Output of a DFT surrogate for real and hypothetical materials (not first-principles results):

an ML model of a dielectric-dependent hybrid with spin–orbit coupling run on β-Al0.25In0.25Ga1.5O3–β-Al0.5Ga1.5O3 heterointerface, (001) orientation, at the in-plane lattice constant of β-In0.25Ga1.75O3 (remark: this method failed a lab check) finished: electron barrier from β-Al0.25In0.25Ga1.5O3 into β-Al0.5Ga1.5O3 = 0.30 eV
ML-r2SCAN run on CrO8PaS2 (space group P1, No. 1) finished: K0 = 62 GPa
ML-r²SCAN with HSE06's shift run on a-Al0.49Si0.19Sr0.19Hf0.13O1.565 (remark: a learned potential made the glass; this method failed a lab check) finished: predicted Tauc optical gap = 5.99 eV
an ML model of a learned potential run on a-Al0.44Si0.3Y0.26O1.65 finished: mass density = 3.36 g/cm^3
ML-r2SCAN run on CrSnO5 (space group Cc) finished: E_form = -1.66 eV atom⁻¹
ML-r²SCAN+rVV10 run on AlGe2Mg2P5 (space group P2_1/m, No. 11) finished: E_form = -0.41 eV atom⁻¹
ML-r2SCAN run on amorphous H44B39N11Hf6 at 1.964 g/cm³ (remark: a learned potential made the glass) finished: static relative permittivity = 8.7
ML-r²SCAN+rVV10 run on a-W0.6Mg0.36La0.04O2.22 (remark: a learned potential made the glass) finished: mass density = 5.50 g/cm^3
ML-r2SCAN run on Fe3In2 (space group Pmmm, No. 47), (150) facet finished: vacuum work function = 4.35 eV
ML-r²SCAN+rVV10 with HSE06 band edges run on cubic LaPb3(110) on top of tetragonal MgSiAs2(101) (remark: this method failed a lab check) finished: n-type barrier height = 0.69 eV
ML-r²SCAN+rVV10 with HSE06 band edges run on Ir(100)/Bi2Te3 monolayer (remark: this method failed a lab check) finished: n-type barrier height = -0.50 eV
ML-r²SCAN+rVV10 with HSE06 band edges run on ZrC(100)/WSi2N4 monolayer (remark: this method failed a lab check) finished: n-type barrier height = 0.73 eV
ML-r²SCAN+rVV10 run on a-Si0.59Ca0.3Zr0.11O1.7 (remark: a learned potential made the glass) finished: formation energy = -3.19 eV atom⁻¹
ML-HSE06 run on Pd2S2Sb3Sc3 (space group P3m1, No. 156) finished: predicted band gap = 0.00 eV
ML-r2SCAN run on Ba3InRu (space group P2_1/m, No. 11) finished: E_form = -0.14 eV atom⁻¹
ML-r2SCAN run on Cr5MnNb6 (space group Immm, No. 71) finished: ωp = 5.49 eV